compound, functional, remark, conduction band offset of InP with respect to In0.875Ga0.125As [eV]
interface of In0.875Ga0.125As with InP on GaSb(001), ML-HSE06+SOC, this method failed a lab check, 0.48